Predictions of a model fitted to DFT for real and hypothetical materials (not first-principles results):

| compound | symmetry | system | functional | remark | result |
|---|---|---|---|---|---|
| MgBeO2(11-20) surface | P3m1, trigonal | from the bulk band edges | ML-DFT-r2SCAN | - | ionization potential 5.7 eV |
| NaAlGeSe4 | I222, orthorhombic | - | ML-DFT-HSE06 | - | predicted Eg 2.5 eV |
| CaYNiFeO6 | Pc, monoclinic | - | ML-r²SCAN+U+rVV10 | - | mh 0.8 m₀ |
| Mg2SiGeN4 | I-4 | - | ML-DFT-r2SCAN | without LO-TO splitting | ω_max(Γ) 836 cm⁻¹ |
| amorphous C38B62 at 2.501 g/cm³ | - | - | ML-r²SCAN+rVV10 | a learned potential made the glass | Young's modulus E 358 GPa |
| Pca21 HfO2(110) on I-42d CuInS2(110) | - | - | ML-r²SCAN+rVV10 with HSE06 band edges | - | band offset VBM(HfO2) − VBM(CuInS2) -2.8 eV |
| Ra2TiCrO6 | Cmc21 | - | ML-r²SCAN+U | - | predicted Eg 1.1 eV |
| Li3U2PuS6(11-2) surface | C2/m, monoclinic | - | ML-DFT-r2SCAN | - | WF 3.2 eV |